Estimates for ideal, clean interfaces

P42/mnm MnO2(101) on I-42d CuGaSe2(101) / surrogate r2SCAN+rVV10 / work of interfacial separation: 0.85 J/m^2
cubic Pt (100) grown on cubic PtAs2 (100) / surrogate r2SCAN+rVV10 (remark: this method failed a lab check: work of separation) / work of interfacial separation: 3.15 J/m^2
tetragonal SrS2 (112) grown on tetragonal InPS4 (100) / surrogate r2SCAN+rVV10 / work of interfacial separation: 0.43 J/m^2
cubic TiN (100) grown on rhombohedral CsICl2 (10-11) / surrogate r2SCAN+rVV10 (remark: this method failed a lab check: work of separation) / work of interfacial separation: 1.47 J/m^2
P6/mmm TiB2(0001) on Fdd2 PtF4(100) / surrogate r2SCAN+rVV10 (remark: this method failed a lab check: work of separation) / work of interfacial separation: 6.88 J/m^2
Li (110) in contact with PbO (001) / surrogate r2SCAN+rVV10 (remark: this method failed a lab check: a work of adhesion's change between two substrates) / work of separation (WoS): 0.47 J/m^2
Sc (0001) in contact with W-ended WC (0001) / surrogate r2SCAN+rVV10 (remark: this method has passed no lab check, and failed one on pairs that react) / work of separation (WoS): 4.1 J/m^2
Al (111) in contact with Ta-ended ε-TaN-type TaN (0001) / surrogate r2SCAN+rVV10 (remark: this method has passed no lab check, and failed one on pairs that react) / work of separation (WoS): 4.52 J/m^2
tetragonal MnIr (110) grown on cubic Pd (110) / surrogate r2SCAN+rVV10 / work of interfacial separation: 4.5 J/m^2
cubic LaRh2 (110) grown on orthorhombic MoO3 (100) / surrogate r2SCAN+rVV10 (remark: this method failed a lab check: work of separation) / work of interfacial separation: 2.77 J/m^2
hexagonal Mo2GaC (10-10) grown on cubic K2Se (110) / surrogate r2SCAN+rVV10 (remark: this method failed a lab check: work of separation) / work of interfacial separation: 0.73 J/m^2
Cu (111) in contact with VC (110) / surrogate r2SCAN+rVV10 (remark: this method has passed no lab check, and failed one on pairs that react) / work of separation (WoS): 3.71 J/m^2